Machine-learning estimates, not calculations

* film of Pm3̄m Ni₃Si(110) on Pa3̄ MgTe₂(110): surrogate r²SCAN+rVV10 (remark: this method failed a lab check: work of separation) work of separation W_sep 2.4 J/m2